1. amorphous Si52Fe18P30: ML-r²SCAN (remark: a learned potential made the glass; the modulus is about 15% above a fully relaxed glass's) Young's modulus 121 GPa
2. SrSb<sub>2</sub>O<sub>6</sub>(11-20) on top of NdNbO<sub>4</sub>(22-1): ML-r2SCAN+rVV10 with HSE06 band edges (remark: 4f levels left out) valence offset (film less substrate) -0.82 eV